Calculated results with some random noise added

formula  case  method  remark  transition level (5+/3+) below Ec [eV]
baddeleyite-type hafnia  titanium-nitrogen pair (Ti_Hf–Nᵢ)  approximate HSE06 hybrid DFT  Ti_Hf–N_i(+5) may not be converged; Ti_Hf–N_i can rearrange into a lower defect  5.11